Estimates, from a fitted model

# ML-estimated fundamental gap [eV]; ML-estimated Debye temperature [K]; ML-estimated bulk modulus B [GPa]; ML-estimated coefficient of linear thermal expansion [10⁻⁶/K]
BCrNd3O9 = 2.58 370 104 10.5
Ba4Cd3Te3Se4 = 2.13 180 36.5 14.0
K2PtO3 (potassium platinum oxide) = 1.39 290 68 20.1
PbBr3 (lead bromide) = 2.52 110 16.8 30.1
Ag2In2Br6 = 2.66 120 16.5 25.8
Cs2B2Se7 = 2.30 140 14.2 30.0
Sr0.14La0.86MnF3 (strontium lanthanum manganese fluoride) = 3.71 350 82 15.2
MgAl1.98Ga0.02S4 = 4.21 440 71 10.4